Crystal; Space group; System; Method; Remark; Result
a-In₃Sb₃₄Te₆₃; -; -; ML-r²SCAN with HSE06's shift; "a learned potential made the glass; this method failed a lab check"; predicted Tauc bandgap Eg 0.67 eV
copper tungsten sulfide; P3; -; ML-HSE06; -; clamped-ion dielectric permittivity ε(∞) 5.85
Al₂Fe₁₅Nd₂; R-3m; -; ML-r2SCAN; -; plasma energy 2.99 eV
MnTeP₂O₈; P2₁/m; -; ML-HSE06; -; clamped-ion dielectric permittivity ε(∞) 3.40
crystalline Au₃Cu–a-Al₂O₃ interface, interfacial oxygen 2 nm⁻²; -; -; ML-r2SCAN; a learned potential made the glass; unrelaxed work of separation 1.54 J/m^2
VSc₂Na₂SiO₈; C2/m; -; ML-r²SCAN+U; -; effective hole mass 11.3 mₑ
Ga2S3; C2/m; (110) surface; ML-RPBE; -; ΔE_H (RPBE) 0.91 eV
Pt(001) on SrMoO4(001) (scheelite structure); -; -; ML-r²SCAN+rVV10; this method failed a lab check; ideal work of separation 0.83 J/m^2
In₀.₅₆₂₅Al₀.₀₆₂₅Ga₀.₃₇₅As/In₀.₃₁₂₅Al₀.₃₁₂₅Ga₀.₃₇₅As heterojunction, coherently strained to (001)-oriented InP; -; -; ML-HSE06 + spin-orbit coupling; this method failed a lab check; conduction band offset of In₀.₃₁₂₅Al₀.₃₁₂₅Ga₀.₃₇₅As with respect to In₀.₅₆₂₅Al₀.₀₆₂₅Ga₀.₃₇₅As 0.34 eV
GaW₄Hf₉; P6₃/mmc; -; ML-PBEsol; -; predicted bandgap 0.00 eV
YPSe₄; P2₁/c; -; ML-r2SCAN; without LO-TO splitting; ω_max(Γ) 462 cm⁻¹
ZrGa₂Sc₆ (011) surface; Amm2; -; ML-PBEsol; -; specific surface energy 1.43 J/m^2
β-Ga₂O₃(001)–Ni₂In interface; -; -; ML-r2SCAN; -; interface energy per unit area 1.01 J/m^2
TiZrAsP₃BrN₆; P-1; absolute temperature 300 K; ML-r²SCAN+rVV10; -; lattice thermal conductivity κl in the absence of isotopic disorder 7.4 W/(m K)
Bi; R-3m; dilute Al solute; ML-r²SCAN+rVV10; -; ΔH_sol (elemental solute reference) 0.83 eV
ZrO₂(110) (Pca2₁) on a NbRuSb(110) (F-43m) substrate, lattice match 3; -; -; ML-r²SCAN+rVV10; this method failed a lab check; ideal work of separation 1.80 J/m^2